Surrogate-model predictions for real and hypothetical materials

When a (100) slab of Ca$_{3}$AlP$_{3}$ (P2$_{1}$/c) is calculated with ML-r²SCAN+rVV10, the surface energy γ is 0.77 J/m². We ran ML-DFT (r2SCAN) on a (01$\bar{1}$8) slab of Hg$_{8}$N$_{7}$SbAs$_{8}$S$_{8}$ (R3m) and found that its surface energy γ is 0.24 J/m². When a (001) slab of Li$_{4}$Fe$_{4}$GeP$_{3}$ (P4mm) is calculated with ML-DFT (r2SCAN), the surface energy γ is 0.38 J/m². We ran ML-r²SCAN+rVV10 on the (021) surface of Na2BiScO4 (P21) and found that its surface energy γ is 0.81 J/m². When the (110) surface of ZrTa5C2 (P4/mmm) is calculated with ML-DFT (r2SCAN), the surface energy γ is 2.48 J/m². When the (111) surface of CrPtB (Cmcm) is calculated with ML-DFT (r2SCAN), the surface energy γ is 1.89 J/m². We ran ML-r²SCAN+rVV10 on a (100) slab of GaHf$_{2}$Te$_{4}$ (C2/m) and found that its surface energy γ is 0.19 J/m². We ran ML-DFT (r2SCAN) on a (111) slab of Os$_{2}$Zn (Cmcm) and found that its surface energy γ is 2.33 J/m².